Machine-learning estimates, not calculations

formula	theory	remark	work of interfacial separation [J m-2]
BaCu4S3(021) with a Mo3B2(100) overlayer	surrogate r²SCAN+rVV10	this method failed a lab check: work of separation	2.39